- ZnGaFe4Si2 [Cm]: ML-r2SCAN CIELAB lightness L* 76.2
- cubic Ba2MgWO6 (111) on a tetragonal CuGaSe2 (110) substrate: ML-r²SCAN+rVV10 with HSE06 band edges conduction-band edge of Ba2MgWO6 above that of CuGaSe2 1.24 eV
- monoclinic SnNb2O6 (100)/tetragonal SnO2 (100) junction: ML-r²SCAN+rVV10 interface dipole Δ -1.09 eV
- (112) SiSb2O5 surface [Pnma], from the bulk band edges: ML-r²SCAN+U EA 3.02 eV
- Ti11Ca7Li5 [C2/m]: ML-r2SCAN volume-specific absorption cross-section σ_abs/V of a small sphere in H₂O (700–1350 nm) 5.71 μm²/μm³
- CaBa9Sb4Te6S10 [Cmcm]: ML-r²SCAN+rVV10 Poisson's ratio ν 0.272
- Ta6CaRb2Cl18 [R-3]: ML-r2SCAN C13 13 GPa
- MnRu7 [Fm-3m]: ML-r2SCAN largest atom-resolved magnetic moment 3.47 μ_B
- hexagonal Na3Sb (10-10) on an orthorhombic BiVO4 (001) substrate: ML-r²SCAN+rVV10 with HSE06 band edges conduction-band edge of Na3Sb above that of BiVO4 0.37 eV
- Pt4Sr3O4 [Immm]: ML-r2SCAN C12 88 GPa
- Ba6As3ClBr2 [P-3m1]: ML-r²SCAN+rVV10 shifted to the HSE06 gap direct-transition absorption onset at α = 1 × 10⁴ cm⁻¹ 1.76 eV
- InTiTaO6 [P42nm]: ML-r²SCAN shifted to the HSE06 gap direct-transition absorption onset at α = 1 × 10⁴ cm⁻¹ 4.34 eV
- Fe4MgSrO7 [Cc]: ML-r2SCAN C66 38.3 GPa
- AlCu2Si7GeP5 [P212121], interstitial H, in the growth that favours it most: ML-r²SCAN with HSE06 band edges (remark: further charges may be stable) energy of formation for net charge +1 with the electron chemical potential at the VBM 0.97 eV
- Pt2YSi2 [P4/nmm], neutral Si vacancy: ML-r2SCAN net moment change per monovacancy (ΔM_vac) -0.006 μ_B
- CoRb3H6 [Pnma]: ML-r2SCAN Eg (r2SCAN, no SOC) 2.48 eV
- TiFe6Si6 [P6/mmm]: ML-r2SCAN bulk modulus (K) 173 GPa
- AuCaSrP3 [Fmmm]: ML-r2SCAN longitudinal sound velocity 4.48 km s⁻¹
- CdSiP2 [I-42d], interstitial Cl: ML-r²SCAN, against HSE06's band edges ionization energy of the deepest defect level, measured from the nearer band edge 0.61 eV
- Cu8As3PSe20 [P1]: ML-r²SCAN+rVV10 resistivity–mean free path product along the worst axis 151 ×10⁻¹⁶ Ω m²
- In2MoO10Te2 [P21/c], N-for-O substitution: ML-HSE06 (remark: further charges may be stable) (−/0) CTL below the CBM 2.45 eV
- La6InAg6SbPd4 [P-62m]: ML-r2SCAN interband part of Im ε(ω) at a photon energy of 1 eV 33.4
- Sn3HfBa4O12 [P-1], T = 300 K: ML-r2SCAN heat-capacity-weighted anharmonic phonon linewidth as a percentage of frequency 2.07
- GaSb2 [P21/c]: ML-r²SCAN+rVV10 shifted to the HSE06 gap predicted excess of the optical onset over the energy gap 0.174 eV